The following values are all machine-learning estimates of the named functional's results, rather than calculations or measurements. Some random noise has been added.

ML-r2SCAN | NiB (relaxed from COD 9008947) on Ge(110) with a single N interstitial at the interface (remark: an idealized interface) | energy of segregation (dopant at the optimal interface site minus dopant in the semiconductor) | -1.5 eV
Here the pairwise binding energy for a complex of the Mg-on-Zn substitution and a single Cl atom replacing Te at nearest-neighbour separation in ZnTe (F-43m) (remark: all defects neutral) is given by ML-HSE06 as 1.0 eV.
Entry for an extra Mo atom between lattice sites where Ti3Ir meets Si(110) (remark: an idealized interface): ML-r2SCAN interface segregation energy (lowest-energy interface site minus semiconductor bulk site) = about -1.98 eV.
Our ML-HSE06 estimate of the neutral-pair binding energy (positive when the pair is more stable than its separate neutral parts) for substitutional Sb on the O site paired with one W atom in an interstitial position at nearest-neighbour distance in GeO2 (P3121) is about 2.07 eV.
Density functional theory with ML-HSE06 puts the interstitial detachment energy (cost of moving the added interstitial far from the cluster, all species neutral) for a vacancy with one Te on neighbouring lattice sites in Si with a single Ag interstitial attached at 4.01 eV.
The ML-HSE06 prediction for the pair binding strength (energy by which the neutral pair lies below its separate neutral constituents) of the Cl_i defect as a nearest neighbour of an interstitial Ta atom in germanium is 0.18 eV.
The ML-HSE06 pair binding strength (energy by which the neutral pair lies below its separate neutral constituents) for Li at an interstitial site in the first coordination shell of the Fe interstitial in wurtzite ZnO is 0.65 eV.
Next is the first-neighbour pair formed by an interstitial Fe atom and the As-on-Ge substitution in SiGe, ordered as zinc blende (the real alloy is random) (remark: all defects neutral), where ML-HSE06 puts the defect-defect binding energy at about 0.4 eV.
Based on ML-HSE06, the pairing energy (isolated neutral defects minus neutral pair, positive if bound) for the Si monovacancy and Y on the Ge sublattice side by side in SiGe, ordered as zinc blende (the real alloy is random) is estimated at 3.0 eV.
